Machine-learning estimates for real and hypothetical materials.

ML-r2SCAN+U+rVV10 run on CrCu3Ag3Br3Cl9 (R3m) finished: estimated bandgap energy = 0.0 eV
ML-r2SCAN run on SiSnTi (Pm) finished: G = 64 GPa
ML-r2SCAN run on Au₆PdTi (P312), (2-1-13) facet finished: surface energy γ = 1.1 J m⁻²
ML-r2SCAN+rVV10 with HSE06 band edges run on I4₁/amd Sn(100) on a Pmn2₁ Cu₂ZrGeTe₄(010) substrate (remark: this method failed a lab check) finished: electron Schottky barrier = 0.4 eV